Surrogate-model predictions for known or invented materials (not calculations)

ML-r2SCAN+rVV10 with HSE06 band edges predicts that P-6m2 MoP(10-10) on R-3m TlBiS2(0001), fit 2 (remark: this method failed a lab check) has an n-type Schottky barrier of 0.39 eV.
ML-r2SCAN meta-GGA predicts that CuAsAl2O4 (P-6m2) has an electronic dielectric permittivity εel (r2SCAN meta-GGA) of 5.33.
ML-r2SCAN meta-GGA gives amorphous SiO2/HfO2 with a mixed-oxide dipole layer (75% Ge, 25% C) (remark: a learned potential made the glass; this method failed a lab check; the HfO2 is largely crystalline) a Vth shift of -0.186 V.
ML-r2SCAN+rVV10 predicts that amorphous Si96La4 oxide (remark: a learned potential made the glass) has an energy of formation ΔEf of -3.01 eV per atom.
ML-r2SCAN meta-GGA gives Y3PdGe3 (No. 12) a bulk modulus K of 95 GPa.
ML-HSE06 hybrid DFT gives the point defect C_O in NbO(AsO4) (No. 85) (remark: further charges may be stable) a (+1/0) charge transition level above the VBM of 3.44 eV.
ML-r2SCAN meta-GGA predicts that Zr3Mo8SiO32 (No. 40) has an estimated energy band gap of 3.34 eV.
ML-r2SCAN meta-GGA gives the Ta2Zn (101) surface (No. 140) a specific surface energy of 2.62 J m⁻².
ML-r2SCAN meta-GGA gives amorphous Sn36Ir25Y24O15 (remark: a learned potential made the glass; the modulus is about 15% above a fully relaxed glass's) an E of 77 GPa.
ML-r2SCAN meta-GGA predicts that Zr3La4Sn2 (P-62m) has a rigidity modulus of 26.4 GPa.
ML-r2SCAN with HSE06's shift gives amorphous Si55B23Ir22 oxide (remark: a learned potential made the glass; this method failed a lab check) an estimated Eg (Tauc) of 4.78 eV.
ML-r2SCAN meta-GGA gives La8Ru3Co12 (No. 140) an estimated energy band gap of 0.00 eV.
an ML model of a dielectric-dependent hybrid with spin–orbit coupling predicts that the KTaO3/LaY0.25Sc0.75O3 heterojunction, (001) orientation, at the in-plane lattice constant of PbHf0.75Ti0.25O3 (remark: this method failed a lab check) has a conduction band offset of LaSc0.75Y0.25O3 with respect to KTaO3 of 2.63 eV.
ML-HSE06 hybrid DFT predicts that the point defect Vac_N in ordered Sc0.25Ga0.75N (No. 8) (remark: further charges may be stable) has a (0/-1) charge transition level above the VBM of 3.22 eV.
ML-r2SCAN+rVV10 predicts that LaBi2Te4I (P3m1) has a formation enthalpy of -0.81 eV per atom.
ML-r2SCAN meta-GGA predicts that Sr2GaV3O11 (P-1) has a hole mass of 8.8 m0.
ML-r2SCAN meta-GGA predicts that the (10-10) surface of In2S3 (P63/m) has an E_vac − E_VBM of 6.38 eV.
ML-HSE06 with spin–orbit coupling predicts that InSb/GaSb on GaAs(110) (remark: this method failed a lab check) has a conduction band offset of GaSb with respect to InSb of 0.59 eV.
ML-r2SCAN meta-GGA gives LiNiGe (No. 216) a rigidity modulus of 33.1 GPa.
ML-HSE06 hybrid DFT predicts that amorphous Ga oxynitride with 40% N (remark: a learned potential made the glass) has an estimated band gap including tail states of 3.05 eV.
ML-r2SCAN with HSE06's shift predicts that Ge48As31Te21 glass (at.%) (remark: a learned potential made the glass; this method failed a lab check) has an estimated Eg (Tauc) of 0.36 eV.
ML-HSE06 with spin–orbit coupling predicts that Al0.375Ga0.625As/Zn0.375Cd0.625S0.9375Se0.0625 on GaAs(001) (remark: this method failed a lab check) has a conduction band offset of Zn0.375Cd0.625S0.9375Se0.0625 with respect to Al0.375Ga0.625As of -0.73 eV.
ML-r2SCAN with HSE06's shift predicts that (SnO2)0.44(WO3)0.29(SiO2)0.27 glass (remark: a learned potential made the glass; this method failed a lab check) has an estimated Eg (Tauc) of 4.01 eV.
ML-r2SCAN meta-GGA predicts that Rh4Pt2Be5 (No. 10) has a formation enthalpy of -0.58 eV per atom.
ML-r2SCAN with HSE06's shift gives Si0.64Mg0.36O0.364N0.85 glass (remark: a learned potential made the glass; this method failed a lab check) an estimated Eg (Tauc) of 4.65 eV.
ML-r2SCAN+rVV10 gives tetragonal AgGaS2(101)/rhombohedral Bi2Se3(0001) (remark: this method failed a lab check) an ideal work of separation of 0.28 J m⁻².
ML-r2SCAN+rVV10 predicts that amorphous Ni87Al13 oxide (remark: a learned potential made the glass) has an energy of formation ΔEf of -1.68 eV per atom.
ML-r2SCAN+rVV10 predicts that the NbC(100)/1L phosphorene junction has a work per unit area to rigidly separate the interface of 0.92 J m⁻².
ML-r2SCAN meta-GGA predicts that Rb2BiHBr6 (Cm) has an electronic dielectric permittivity εel (r2SCAN meta-GGA) of 3.51.
ML-r2SCAN+rVV10 gives Ga17Te83 glass (at.%) (remark: a learned potential made the glass) an energy of formation ΔEf of -0.05 eV per atom.
ML-r2SCAN meta-GGA predicts that Mn3Ir on amorphous Al2O3 with 7 O/nm² between them (remark: a learned potential made the glass) has an unrelaxed Wad of 1.99 J m⁻².
ML-r2SCAN meta-GGA predicts that Sr2Zn4HgRuO9 (No. 4) has a rigidity modulus of 32.0 GPa.